A fitted model's guesses for known or invented materials (not first-principles results).

When TiAl2InO6 (No. 176) is calculated with ML-r2SCAN+U, the B_0 is 167 GPa.

When S on Te's site in Ba2STe (P4/nmm) is calculated with ML-r2SCAN+rVV10 with HSE06 band edges (remark: further charges may be stable), the E(+1/0) - E_VBM is 0.01 eV.

When SnMgK2Te4 (0 0 1) (No. 121) is calculated with ML-r2SCAN+rVV10, the ionization energy is 4.30 eV.

When AlIr3Pd4 (No. 123) is calculated with ML-r2SCAN, the formation enthalpy is -0.19 eV/atom.